# Output of a DFT surrogate for known or invented materials (not first-principles results)

| Compound | Symmetry | System | Theory | Remark | Result |
|---|---|---|---|---|---|
| Hf$_{2}$ON$_{2}$ | P1 | N-on-O antisite, under the most favorable growth conditions for the defect | ML-r2SCAN with HSE06 band edges | further charges may be stable | E$_{form}$ (E$_{F}$ at midgap) 0.56 eV |
| CuZn2AlSe4 | I-42m | Zn vacancy, in the growth that favours it most | ML-r2SCAN with HSE06 band edges | further charges may be stable | E$_{form}$ (E$_{F}$ at midgap) 0.47 eV |
| RbCaGaTe3 | Cmcm | interstitial H, in the growth that favours it most | ML-r2SCAN+rVV10 with HSE06 band edges | further charges may be stable | E$_{form}$ (E$_{F}$ at midgap) 1.50 eV |
| In$_{4}$As$_{3}$P | Pmm2 | H interstitial | an ML model of the study of a defect (r2SCAN+rVV10, against HSE06's band edges) | further charges may be stable | defect formation energy for a midgap Fermi level, minimized over the allowed atomic chemical potentials 1.38 eV |
| Sc2O3 | Ia-3 | interstitial C | an ML model of the study of a defect (r2SCAN, against HSE06's band edges) | further charges may be stable | defect formation energy for a midgap Fermi level, minimized over the allowed atomic chemical potentials 4.75 eV |
| ZnRh$_{2}$Se$_{4}$ | Fd-3m | Ba interstitial, under the most favorable growth conditions for the defect | ML-r2SCAN with HSE06 band edges | further charges may be stable | E$_{form}$ (E$_{F}$ at midgap) 4.78 eV |
| InSbSe | Fddd | missing In atom, under the most favorable growth conditions for the defect | ML-r2SCAN+rVV10 with HSE06 band edges | further charges may be stable | E$_{form}$ (E$_{F}$ at midgap) 1.66 eV |
| GeSiS$_{3}$ | P2$_{1}$/c | Si-site P, under the most favorable growth conditions for the defect | ML-r2SCAN+rVV10 with HSE06 band edges | further charges may be stable | E$_{form}$ (E$_{F}$ at midgap) 1.08 eV |
| Mg$_{2}$TiO$_{4}$ | Pnma | Zn interstitial | an ML model of the study of a defect (r2SCAN, against HSE06's band edges) | further charges may be stable | defect formation energy for a midgap Fermi level, minimized over the allowed atomic chemical potentials 1.72 eV |
| Cs2BaPaSe4 | P2/m | Sr on Cs's site, in the growth that favours it most | ML-r2SCAN with HSE06 band edges | further charges may be stable | E$_{form}$ (E$_{F}$ at midgap) 0.46 eV |
| Cd$_{2}$Zn$_{3}$Se$_{5}$ | I-4m2 | Zn-site Ba, under the most favorable growth conditions for the defect | ML-r2SCAN+rVV10 with HSE06 band edges | further charges may be stable | E$_{form}$ (E$_{F}$ at midgap) 1.85 eV |
| In3AlAs4 | P-43m | interstitial Ag | an ML model of the study of a defect (r2SCAN+rVV10, against HSE06's band edges) | further charges may be stable | defect formation energy for a midgap Fermi level, minimized over the allowed atomic chemical potentials 1.20 eV |
| beta-BiNbO$_{4}$ | - | O-site Cl, under the most favorable growth conditions for the defect | ML-r2SCAN with HSE06 band edges | further charges may be stable | E$_{form}$ (E$_{F}$ at midgap) 1.28 eV |
| LaBiO$_{3}$ | R3c | H interstitial | an ML model of the study of a defect (r2SCAN, against HSE06's band edges) | further charges may be stable | defect formation energy for a midgap Fermi level, minimized over the allowed atomic chemical potentials 0.65 eV |
| SrCa$_{2}$CdS$_{4}$ | Cmmm | S-site P | an ML model of the study of a defect (r2SCAN, against HSE06's band edges) | further charges may be stable | defect formation energy for a midgap Fermi level, minimized over the allowed atomic chemical potentials 1.46 eV |
| Ba2 Ga1 Sc1 Se5 | Cmc21, No. 36 | point defect Si_{Ga}, in the growth regime where the defect forms most readily | ML-r2SCAN+rVV10 with HSE06 band edges | further charges may be stable | E$_{form}$ (E$_{F}$ at midgap) 0.27 eV |
| PbS$_{2}$ | I-42d | Pb self-interstitial, under the most favorable growth conditions for the defect | ML-r2SCAN with HSE06 band edges | further charges may be stable | E$_{form}$ (E$_{F}$ at midgap) 0.82 eV |
| CuInF$_{6}$ | R-3 | In-site Sn | an ML model of the study of a defect (r2SCAN, against HSE06's band edges) | further charges may be stable | defect formation energy for a midgap Fermi level, minimized over the allowed atomic chemical potentials -0.87 eV |
| ZnCu2GeS4 | I-42m, tetragonal | Ir substituting for Cu | an ML model of the study of a defect (r2SCAN, against HSE06's band edges) | further charges may be stable | defect formation energy for a midgap Fermi level, minimized over the allowed atomic chemical potentials 3.09 eV |
| BaSc$_{2}$Ga$_{2}$H$_{2}$S$_{6}$ | R-3 | Ga-on-Ba antisite, under the most favorable growth conditions for the defect | ML-r2SCAN with HSE06 band edges | further charges may be stable | E$_{form}$ (E$_{F}$ at midgap) 1.99 eV |
| Ga$_{3}$AlP$_{4}$ | P-43m | Ga-site Ag | an ML model of the study of a defect (r2SCAN, against HSE06's band edges, with one trapped carrier's self-interaction removed) | further charges may be stable | defect formation energy for a midgap Fermi level, minimized over the allowed atomic chemical potentials 1.49 eV |
| Bi2Mg10Te7 | P-6 | I on Te's site, in the growth that favours it most | ML-r2SCAN with HSE06 band edges | further charges may be stable | E$_{form}$ (E$_{F}$ at midgap) 0.07 eV |
| SnNb2O7 | C2/c | Nb vacancy, in the growth that favours it most | ML-r2SCAN with HSE06 band edges | further charges may be stable | E$_{form}$ (E$_{F}$ at midgap) 6.66 eV |
| InS | Pnnm | S-site H, under the most favorable growth conditions for the defect | ML-r2SCAN with HSE06 band edges | further charges may be stable | E$_{form}$ (E$_{F}$ at midgap) 1.28 eV |